Estimated by a model fitted to DFT

surrogate r²SCAN+rVV10 run on copper (111) on top of B-terminated aluminium diboride-type aluminum diboride (0001) (remark: this method has passed no lab check, and failed one on pairs that react) finished: ideal work of separation (W_sep) = 3.16 J/m^2
surrogate r²SCAN+rVV10 run on terbium (101̄0) (P6₃/mmc)/potassium (110) (Im3̄m) interface finished: separation work = 0.49 J/m^2
surrogate r²SCAN+rVV10 run on silver (001) on top of CuAl2-type ditantalum silicide (101) (remark: this method has passed no lab check, and failed one on pairs that react) finished: ideal work of separation (W_sep) = 2.49 J/m^2
surrogate r²SCAN+rVV10 run on P6/mmm HfB2(11-20) on I4/mcm Mo2B(001) finished: separation work = 4.92 J/m^2
surrogate r²SCAN+rVV10 run on Cmcm SrSn(111) on Cmcm ScGe(111) finished: separation work = 1.22 J/m^2
surrogate r²SCAN+rVV10 run on PrMg (110) (Pm3̄m)/gallium arsenide (110) (F4̄3m) interface (remark: this method failed a lab check: work of separation) finished: separation work = 2.09 J/m^2
surrogate r²SCAN+rVV10 run on KErTe₂ (101̄4) (R3̄m)/sodium phosphide (101̄0) (P6₃/mmc) interface finished: separation work = 0.52 J/m^2
surrogate r²SCAN+rVV10 run on I4/mcm Mo2B(211) on Pnma MoGe2(001) finished: separation work = 4.02 J/m^2
surrogate r²SCAN+rVV10 run on tantalum (100) (Im3̄m)/lead selenide (100) (Fm3̄m) interface (remark: this method failed a lab check: work of separation) finished: separation work = 2.57 J/m^2
surrogate r²SCAN+rVV10 run on titanium aluminide (001) (P4/mmm)/AlInN₂ (100) (Pmc2₁) [wurtzite (11-20)] interface (remark: this method failed a lab check: work of separation) finished: separation work = 3.67 J/m^2
surrogate r²SCAN+rVV10 run on chromium (110) (Im3̄m)/RbTbSe₂ (101̄4) (R3̄m) interface (remark: this method failed a lab check: work of separation) finished: separation work = 1.37 J/m^2
surrogate r²SCAN+rVV10 run on NdMg₂ (111) (Fd3̄m)/lanthanum hexaboride (111) (Pm3̄m) interface finished: separation work = 2.26 J/m^2
surrogate r²SCAN+rVV10 run on ScPt₃ (100) (Pm3̄m)/thorium diselenide (100) (Pnma) interface (remark: this method failed a lab check: work of separation) finished: separation work = 1.67 J/m^2
surrogate r²SCAN+rVV10 run on TbHg (111) (Pm3̄m)/ditantalum nitride (0001) (P3̄1m) interface finished: separation work = 3.59 J/m^2
surrogate r²SCAN+rVV10 run on chromium (110) on top of spinel-type magnesium aluminate (001) (remark: this method failed a lab check: a work of adhesion's change between two substrates) finished: ideal work of separation (W_sep) = 1.31 J/m^2
surrogate r²SCAN+rVV10 run on Pm-3n Nb3Pt(110) on Fm-3m CoSi2(110) finished: separation work = 4.58 J/m^2